A fitted model's guesses for possibly hypothetical materials:

When Zn3CoSi4(011) (space group Pm, monoclinic) is calculated with ML-r2SCAN, the r²SCAN adsorption energy of N is -0.33 eV. We ran ML-r2SCAN on Ta2CaLiO6F (space group P21, monoclinic) (remark: without LO-TO splitting) and found that its highest optical phonon frequency at Γ is 927 cm⁻¹. When Ta3N5(011) (pseudobrookite structure) with a W(110) overlayer is calculated with ML-r²SCAN+rVV10 (remark: this method failed a lab check), the interfacial work of separation is 2.61 J/m2. When La(111) on BaWO4(001) (scheelite structure) is calculated with ML-r²SCAN+rVV10 (remark: this method failed a lab check), the interfacial work of separation is 1.10 J/m2. When MgGe2Se5(010) (space group Cmcm, orthorhombic) (from the bulk band edges) is calculated with ML-HSE06, the ionization potential (IP) is 6.18 eV. When ordered RbBr0.625Cl0.375 (space group R-3m, rhombohedral) is calculated with ML-HSE06, the predicted energy band gap is 5.66 eV. We ran ML-r2SCAN on Fe2Ti12ThSi4Ge (space group P-4m2, tetragonal) and found that its intraband plasma frequency is 1.98 eV. We ran ML-HSE06 + SOC on the AlxGa1−xSb (x = 0.4375)–InAs1−xPx (x = 0.8125) heterointerface (substrate: InP(001)) (remark: this method failed a lab check) and found that its electron barrier from Al0.4375Ga0.5625Sb into InAs0.1875P0.8125 is -0.68 eV.